Estimates for ideal, clean interfaces

hexagonal Zr5Si3 (0001) covered by fcc Pd (100) by ML-r²SCAN+rVV10 => work of separation (WoS) 5.09 J/m2